Estimates for ideal, clean interfaces

Compound	Theory	Remark	Work of separation W_sep [J/m2]
Sb(0001) on LiCl(001) (rock salt structure)	estimated r²SCAN+rVV10	this method failed a lab check: a work of adhesion's change between two substrates	0.2
tetragonal TiAl(101) on a hexagonal Hf5Al3N(10-10) substrate	estimated r²SCAN+rVV10	-	3.1
Im-3m W(100) on P4/nmm LaSF(001)	estimated r²SCAN+rVV10	this method failed a lab check: work of separation	2
cubic PrHg(110) on a cubic GaP(110) substrate	estimated r²SCAN+rVV10	this method failed a lab check: work of separation	1.9
P-6m2 NbN(10-11) on P31c Si3N4(10-10)	estimated r²SCAN+rVV10	this method failed a lab check: work of separation	3.2
tetragonal FePd(001) on a rhombohedral B13C2(0001) substrate	estimated r²SCAN+rVV10	-	4.5
I4/mcm Hf2Si(001) on P41212 Ti5Si4(001)	estimated r²SCAN+rVV10	-	4.2
orthorhombic PdGe(011) on a cubic RbI(100) substrate	estimated r²SCAN+rVV10	this method failed a lab check: work of separation	0.4
Pm-3m MgAg(110) on Pm-3m NbO(110)	estimated r²SCAN+rVV10	-	1.6
cubic TiIr3(100) on a tetragonal Zr3Si(100) substrate	estimated r²SCAN+rVV10	-	5.4
monoclinic CoGe(001) on a cubic Cu3Au(100) substrate	estimated r²SCAN+rVV10	-	3.5
Nb2O5(111) (B-type pentoxide structure) with a Sc(0001) overlayer	estimated r²SCAN+rVV10	this method failed a lab check: a work of adhesion's change between two substrates	3.6